| Crystal | Space group | Functional | Average speed of sound [km/s] |
|---|---|---|---|
| NbIn2Bi2Sb3S12 | P422 | ML-r2SCAN+rVV10 | 2.13 |
| La4Fe2O | I4_1/amd | ML-r2SCAN | 1.95 |